Machine-learning estimates, not calculations

ML-predicted r2SCAN+rVV10 run on NiFe2O4(100) [spinel (110)]/cubic CuI(100) finished: work of interfacial separation = 0.66 J/m²
ML-predicted r2SCAN+rVV10 run on P63/mmc Ti(10-11) on I4/mmm NbGa3(112) finished: work of interfacial separation = 3.74 J/m²
ML-predicted r2SCAN+rVV10 run on RuAl(100)/rhombohedral CuAlO2(01-12) (remark: this method failed a lab check: work of separation) finished: work of interfacial separation = 2.04 J/m²
ML-predicted r2SCAN+rVV10 run on CoAl(110)/ReB2(11−20) (rhenium diboride structure) stack (remark: this method has passed no lab check, and failed one on pairs that react) finished: work of separation (WoS) = 4.49 J/m²
ML-predicted r2SCAN+rVV10 run on MgO(100)/Li2CeP2(10-11) finished: work of interfacial separation = 0.52 J/m²
ML-predicted r2SCAN+rVV10 run on P63/mmc NbSe2(0001) on Pm-3m BaZrO3(100) (remark: this method failed a lab check: work of separation) finished: work of interfacial separation = 0.57 J/m²
ML-predicted r2SCAN+rVV10 run on Ba(110)/LiTaO3(11−20) (lithium niobate structure) stack (remark: this method failed a lab check: a work of adhesion's change between two substrates) finished: work of separation (WoS) = 1.36 J/m²
ML-predicted r2SCAN+rVV10 run on Pm-3m NdZn(110) on P63/mmc V2AlC(10-10) finished: work of interfacial separation = 2.21 J/m²